Estimates, from a fitted model

For each compound: ML-estimated melting point [kelvin]; ML-estimated incompressibility [GPa]
BiIn3S6 (P-1) 1169 39
Re0.75Hg0.25 2054 230
GaScO3 (Pnma) 2025 200
GaMnBTe4 (I-42m) 1040 40
MgSn 782 41
ErPt 2210 120
KSeZrN 1595 71
PPbO3 1167 54
Rb3P3AsSe9 (P21/c) 736 14
HoH1.3O0.7 1803 100
CeY0.22Sc0.66Sb 1970 61
Ce0.75Y0.25O1.925 2767 190
Mo3O 1858 270
AlS 1374 32
Ni3GeAs6O19 1315 100
Gd2WO6 2223 140
Rb3PrGa2Sb2Cl18 578 13
PdS11SiSr2Y4 1598 64
Ba2SiS2Se2 1493 35
Hf3I3N5 1454 53
Ta3CoW4 2548 260
Ho6InRu2 1306 68
Tm15ZrSb11 2162 75
K4Cu2Br3F11 626 24
Ca8Ga3 1025 28
Ag3H2O6Rb3Zr2 1069 49
TiPRh2 1835 220
PdIn4 616 62
BaCaGeS4 1456 36
SbF5 374 14
SrY2Se4 1776 57
Cs2HfBr6 (Fm-3m) 1126 13